{"compound": "bilayer HfSiTe", "method": "ML-r2SCAN+rVV10", "remark": "this method failed a lab check", "work of adhesion [J/m2]": 0.442}
{"compound": "monoclinic ScSbO4", "space_group": "P2/c, #13", "system": "temperature: 300", "method": "ML-r2SCAN meta-GGA", "average LTC at 300 K excluding isotope scattering, from r2SCAN Boltzmann transport calculations [W/m·K]": 16.3}
{"compound": "monoclinic TeMoO6(4 1 -1) surface", "space_group": "P2/c, #13", "system": "from the bulk band edges", "method": "ML-HSE06 hybrid DFT", "ionisation energy [eV]": 9.95}
{"compound": "hexagonal ZrScMoP3", "space_group": "P63mc, #186", "method": "ML-r2SCAN meta-GGA", "E_form [eV/atom]": -1.22}
{"compound": "β-Al1.5In0.25Ga0.25O3/β-Al0.5In0.25Ga1.25O3 on β-In0.25Ga1.75O3(−201)", "method": "an ML model of a dielectric-dependent hybrid with spin–orbit coupling", "remark": "this method failed a lab check", "band offset CBM(β-Al0.5In0.25Ga1.25O3) − CBM(β-Al1.5In0.25Ga0.25O3) [eV]": -0.68}
{"compound": "amorphous Si50B41Ir9", "method": "ML-r2SCAN meta-GGA", "remark": "a learned potential made the glass; the modulus is about 15% above a fully relaxed glass's", "Young's modulus (Y) [GPa]": 128}
{"compound": "crystalline TaZrN2 on amorphous Al2O3", "method": "ML-r2SCAN meta-GGA", "remark": "a learned potential made the glass; this method failed a lab check", "effective work function (EWF) [eV]": 4.53}
{"compound": "InN(0001)A (P63mc) deposited on Au(111) (Fm-3m)", "method": "ML-r2SCAN+rVV10", "remark": "this method failed a lab check", "interfacial work of separation [J/m2]": 2.07}
{"compound": "orthorhombic Zr7Sc5InPb3", "space_group": "Pmma, #51", "method": "ML-r2SCAN meta-GGA", "shear modulus [GPa]": 42.9}
{"compound": "Ag2SnGeS4", "space_group": "Pmn21", "system": "In on Sn's site", "method": "ML-r2SCAN with HSE06 band edges", "remark": "further charges may be stable", "(+/0) donor level above the valence band [eV]": 0.74}
{"compound": "rhombohedral Zr3Ti3W3C7", "space_group": "R3m, #160", "method": "ML-r2SCAN meta-GGA", "E_form [eV/atom]": -0.72}
{"compound": "trigonal Mo2TeSe3", "space_group": "P3m1, #156", "method": "ML-r2SCAN+rVV10", "remark": "without LO-TO splitting", "ω_max(Γ) [cm^-1]": 352}
{"compound": "triclinic Mg8Cd8O15S", "space_group": "P1, #1", "method": "ML-HSE06 hybrid DFT", "remark": "without LO-TO splitting", "ω_max(Γ) [cm^-1]": 601}
{"compound": "NbIr deposited on InAs(110)", "method": "ML-r2SCAN meta-GGA", "interfacial energy [J/m2]": 0.96}
{"compound": "triclinic TlBaAs3O9·3H2O", "space_group": "P-1, #2", "method": "ML-r2SCAN0", "E_form [eV/atom]": -1.46}
{"compound": "interface of YInO3 with BaTiO3 (substrate: BaSnO3(001))", "method": "an ML model of a dielectric-dependent hybrid with spin–orbit coupling", "remark": "this method failed a lab check", "band offset CBM(BaTiO3) − CBM(YInO3) [eV]": -1.29}
{"compound": "monoclinic BaCaCuO3", "space_group": "C2/m, #12", "method": "ML-r2SCAN meta-GGA", "shear modulus [GPa]": 53}
{"compound": "interface of MgS0.3125Te0.6875 with MgSe0.75Te0.25 (substrate: CdTe(001))", "method": "ML-HSE06 with spin–orbit coupling", "remark": "this method failed a lab check", "band offset VBM(MgS0.3125Te0.6875) − VBM(MgSe0.75Te0.25) [eV]": 0.24}
{"compound": "orthorhombic Sc6CoNiPt6", "space_group": "Fdd2, #43", "method": "ML-r2SCAN meta-GGA", "ωp [eV]": 2.84}
{"compound": "Y3Ag3Bi4", "space_group": "P21212", "system": "(001) surface, from the bulk band edges", "method": "ML-r2SCAN+rVV10", "ionisation energy [eV]": 4.28}
{"compound": "triclinic Li4Ta3TeNO14", "space_group": "P-1, #2", "method": "ML-r2SCAN meta-GGA", "high-frequency dielectric constant ε∞": 4.07}
{"compound": "monoclinic LiBeN", "space_group": "P21/c, #14", "system": "Co atom occupying a Li lattice site (Co(Li))", "method": "ML-HSE06 hybrid DFT", "remark": "further charges may be stable", "(0/-) acceptor level above the valence band [eV]": 3.73}
{"compound": "LaCr3O6", "space_group": "C2/m", "system": "neutral O vacancy, O-rich", "method": "ML-r2SCAN meta-GGA", "E_f [eV]": 5.37}
{"compound": "triclinic In7GeCAs7S32", "space_group": "P1, #1", "system": "vacancy on the In sublattice (V(In))", "method": "ML-HSE06 hybrid DFT", "remark": "further charges may be stable", "(0/-) acceptor level above the valence band [eV]": 0.97}
{"compound": "triclinic SrBiGaO4", "space_group": "P-1, #2", "method": "ML-r2SCAN meta-GGA", "static dielectric constant κ": 11.8}
{"compound": "orthorhombic Co4Si3Te5(0 1 0) surface", "space_group": "Pca21, #29", "method": "an ML model of the study of adsorption in HSE06+D4 (starting from r2SCAN's structures)", "adsorption energy of sulfur from HSE06 with the D4 dispersion correction [eV]": -0.07}
{"compound": "NdPt2B2", "space_group": "Fddd", "method": "ML-r2SCAN meta-GGA", "shear modulus [GPa]": 43.2}
{"compound": "In(101) on top of SnO2(100) (rutile structure)", "method": "ML-r2SCAN+rVV10 with HSE06 band edges", "Schottky barrier to the conduction band [eV]": -0.67}
{"compound": "Pd(111) on MgF2(100) (rutile structure)", "method": "ML-r2SCAN+rVV10 with HSE06 band edges", "Schottky barrier to the conduction band [eV]": 3.25}
{"compound": "monoclinic Cd2(SeO3)(SeO4)", "space_group": "Cm, #8", "system": "vacancy on the O sublattice (V(O))", "method": "ML-HSE06 hybrid DFT", "remark": "further charges may be stable", "(0/-) acceptor level above the valence band [eV]": 3.52}
{"compound": "rhombohedral BaSi6Al", "space_group": "R-3m, #166", "method": "ML-r2SCAN meta-GGA", "estimated band-gap energy [eV]": 0.00}
{"compound": "monoclinic SrZrSi2O7", "space_group": "P21/c, #14", "method": "ML-r2SCAN meta-GGA", "bulk modulus K [GPa]": 104}